Surrogate-model predictions:

compound, space group, case, method, remark, result
face-centered cubic palladium, -, dilute-limit Mg incorporation, ML-r²SCAN, -, enthalpy of solution from the pure element -2.2 eV
cubic Al3 Si1, "Pm-3n, No. 223", -, ML-r²SCAN, without LO-TO splitting, highest optical phonon frequency at Γ 347 cm-1
hexagonal As2 Hf3 Sb1, "P6_3/mmc, No. 194", (10-12) face, ML-r²SCAN, -, E_vac − EF 3.6 eV
Ba2SnO4(001)/zinc-blende InN(100) interface, -, -, ML-r2SCAN+rVV10, this method failed a lab check, work of separation (WoS) 1.3 J/m2
orthorhombic Ni4 Sc3 Zn4, "Immm, No. 71", (1 0 0) face, an ML model of the study of adsorption in HSE06+D4 (starting from r2SCAN's structures), -, ΔE_ads of S (HSE06-D4) -3.0 eV
cubic Ca1 F6 Hg1 Rb2, "Fm-3m, No. 225", -, ML-r²SCAN, -, formation energy -3.0 eV per atom
Er3NCl6, P-1, at 300 K, ML-r²SCAN, -, lattice contribution to thermal conductivity in the isotopically pure limit 0.9 W m-1 K-1
WSi2(001)/Ti2GaN(10-10) interface, -, -, ML-r2SCAN+rVV10, this method failed a lab check, work of separation (WoS) 2.2 J/m2